Estimated by a model fitted to DFT

monoclinic HfO2, N_O-Sc_Hf pair | ML-predicted HSE06 | association energy for N_O(+3) + Sc_Hf(-1) → N_O–Sc_Hf(+2) 1.29 eV
wurtzite GaN in P63mc, substitutional Ca on the Ga sublattice next to a Ge atom occupying a Ga site | ML-HSE06 | charge-conserving binding energy for Ca_Ga(-1) + Ge_Ga(+1) → Ca_Ga–Ge_Ga(0) 0.56 eV